crystal & theory & remark & material density [g/cc] \\
\hline
amorphous Si72La14Ni10B4 oxynitride with 28% N & ML-r²SCAN+rVV10 & a learned potential made the glass & 3.40 \\